These calculated values have been blurred a little, so none is exact

Compound; Symmetry; System; Functional; Remark; Result
4H-SiC; -; P_C-C_i pair; approximate HSE06; P_C–C_i(+3) has rearranged away from the named sites; binding energy of the +3 complex -0.83 eV
wurtzite GaN; -; H at an interstitial site immediately neighbouring the Fe_Ga substitutional defect; approximate HSE06; -; association energy for Fe_Ga(0) + H_i(+1) → Fe_Ga–H_i(+1) 0 eV
β-Ga2O3; -; S_O-Ti_Ga pair; approximate HSE06; -; binding energy of the neutral pair -0.23 eV
β-Si3N4; -; Hf_Si-Si_N pair; approximate HSE06; "some electrons of Hf_Si–Si_N(-3) may be the host's own; some electrons of Hf_Si(-2) may be the host's own"; binding energy (positive if they attract) (Fermi level at the conduction band's bottom) -0.04 eV
germanium; -; C at a Ge site next to a Si_Ge substitution; approximate HSE06; -; binding energy when E_F lies at mid-gap 0.04 eV
rhombohedral LaAlO3; R-3c; 1NN complex of Hf occupying one Al site with the N_O substitutional defect; approximate HSE06; -; binding energy (positive if they attract) (Hf_Al(+1) + N_O(-1) → Hf_Al–N_O(0)) 0.57 eV
α-Al2O3; R-3c; Cu_i defect as a nearest neighbour of substitutional Ca on the Al site; approximate HSE06; -; binding energy associated with Ca_Al(-1) + Cu_i(+1) → Ca_Al–Cu_i(0) 0.62 eV
wurtzite ZnO; -; nearest-neighbor pair of Na at a Zn site and Na replacing a Zn atom; approximate HSE06; a level of Na_Zn may be missing; binding energy (positive if they attract) (between neutral defects) 0.13 eV